ML estimates

ML-r²SCAN+rVV10 run on monolayer GeS on Mo(100) finished: energy per unit area to separate the interface into unrelaxed slabs = 5.14 J/m^2
ML-r²SCAN+rVV10 run on monolayer GaSe/WSi2(110) finished: energy per unit area to separate the interface into unrelaxed slabs = 0.61 J/m^2
ML-r²SCAN+rVV10 run on monolayer phosphorene on Pt3Sn(111) finished: energy per unit area to separate the interface into unrelaxed slabs = 2.09 J/m^2
ML-r²SCAN+rVV10 run on monolayer PtS2/Hf(0001) finished: energy per unit area to separate the interface into unrelaxed slabs = 4.92 J/m^2